Estimates, from a fitted model

# ML-estimated band gap [electron-volts]; ML-estimated incompressibility [GPa]
K2SeI6 is 1.32, 14.0
Ba6Gd6S19Tb2Tl2 is 2.55, 55
BaYTi4N7 (P63mc) is 1.79, 163
PdGaCl4 is 2.68, 14.1
Sm4Pt(SbS5)2 is 1.39, 69
Co2AgHgS4 is 0.84, 81
Fe2NiMnO4 is 2.38, 149
SrCdSnS4 is 2.63, 37.7
K1.96Rb0.04ReI6 is 1.53, 13.2
VSbSe2O8 is 2.64, 42.3
Sr6V2Te6Mo2O27 is 2.90, 53
Al2MnNiS6 is 1.36, 50
Ba2ZnO2Cu2Se2 (I4/mmm) is 2.16, 67
EuCrO2.82S0.18 is 1.66, 176
In0.6Ga0.88As0.12P0.4 is 0.80, 56
InGeAsSe is 0.81, 35.8
Ba1.6Sr0.4TiO3F2 is 3.53, 76
CsNbFePO7 is 2.46, 68
Ba2As1.53Bi0.47Se5 (P2_1) is 1.26, 31.0
Co0.43Mn0.57SbP2O8 is 2.99, 69
Li2EuSiS4 is 2.68, 46.0
BaPd3O4 is 0.41, 149
Na2Cd(SiSe3)2 is 2.69, 25.3
K0.95Rb0.05Sr2TiSi2O8F is 3.97, 85